Estimates, from a fitted model

Columns: ML-estimated lattice constant a [Å]; ML-estimated Debye temperature [K]
K4W2I10O [I4/mmm] 10.20, 110
Sr₂Co₀.₅₃Nb₀.₄₇O₄ [I4/mmm] 4.515, 440
Y₃Se₂Br₄ [I4/mmm] 4.704, 180
Ni₂LiSi [Fm3̄m] 5.624, 450
Ni₂AuLa [P6₃/mmc] 4.776, 220
Li₀.₁₅Sn₂Rh₀.₄₅As₂ [R3̄m] 8.54, 250
SnHoGe [P6̄2m] 4.753, 260
Zn₃.₆₅Ba₀.₃₅TeO₇ [F4̄3m] 9.23, 410
Ag₂In₃KO₇F₃ [P3₂] 6.42, 280
Au₂Mg [Fd3̄m] 6.70, 180
Au₃Sc₁₆Sb₁₀ [P6̄2m] 8.84, 280
Rb₀.₉₄Ag₀.₀₆N₃ [I4/mcm] 8.66, 210
Fe₂HfGe₂ [I4/mmm] 4.059, 340
TiSbCu₄ [F4̄3m] 6.45, 300
HoScFe [P6/mmm] 5.803, 240
SrZn₂In₂ [P4/nmm] 4.468, 230
TaScNd₂O₇ [Fd3̄m] 9.90, 460
SnAgTb [P6̄2m] 5.706, 270
Zn0.99Mg0.01S [F-43m] 5.455, 340
VCeTe₃ [P6₃/mmc] 6.36, 190
Cu₀.₆₅Ga₀.₆₂Ge₀.₃₈₅S₁.₇Te₀.₃ [I4̄2d] 5.607, 310
Cr₃V₂BO₁₂ [P6₃/m] 7.16, 500
Zr₀.₉₄Hf₀.₀₆B₂ [P6/mmm] 3.198, 890
Al₄PtY₂Ge₂ [I4/mmm] 4.179, 310
Ca0.52Ba0.48Co1.96As2 [I4/mmm] 3.966, 300
HYbF₄ [I4₁/a] 5.933, 340
ScMgSr₂PO₃ [P4/nmm] 4.109, 450
Sr2ZnIrO6 [I4/m] 5.667, 340
Eu₃Si₂Ag₂Se₈ [I4̄3d] 9.96, 190
AuBi0.43Sn1.57S4 [Fd-3m] 11.60, 220
W₂PbSc₂Sr₂O₁₂ [R3̄m] 5.502, 380
K2RhS4 [P42/mnm] 9.72, 220